# Output of a DFT surrogate for known or invented materials (not calculations)

Fm-3m ScB12(110) on P-6m2 InSe(0001) by ML-r2SCAN+rVV10 with HSE06 band edges (remark: this method failed a lab check) => electron barrier 0.18 eV
Im-3m Fe(100) on F-43m CdTe(100) by ML-r2SCAN+rVV10 (remark: this method failed a lab check) => work of separation 1.58 J/m²
Mg3Rh5 (Cmmm, #65) by ML-DFT (r2SCAN) => energy of formation -0.29 eV/atom
SnSe2 monolayer supported on PdTe2 by ML-r2SCAN+rVV10 => unrelaxed work of separation 0.29 J/m²
Au2S5 (C2/m, #12), (110) face by an ML model of the study of adsorption in HSE06 (starting from r2SCAN+rVV10's structures) => adsorption energy of CO by HSE06 -0.16 eV
amorphous silicon strontium aluminum oxide (Sr/(Si+Sr+Al) = 0.29, Al/(Si+Sr+Al) = 0.25) by ML-DFT (r2SCAN) (remark: a learned potential made the glass) => estimated gap with tail states 4.34 eV
RuAl3In4O12 (P-6m2, #187) by ML-r2SCAN+U => bulk modulus 209 GPa
Ba2GaSi (R3m) by ML-r2SCAN+rVV10 => bulk modulus 19.9 GPa
AuGaTeSe (Cc, #9), (11-1) face by ML-DFT (r2SCAN) => surface energy 0.27 J/m2
IrPt8 (I4/mmm, #139) by ML-r2SCAN, from the Fermi surface => mean plasma frequency 7.00 eV
Mg2RuO4 (I-42d, #122) by ML-r2SCAN+U (remark: without LO-TO splitting) => top optical phonon 716 cm-1
Ca6Si3GeO14 (P3m1, #156) by ML-DFT (r2SCAN) => static permittivity 10.5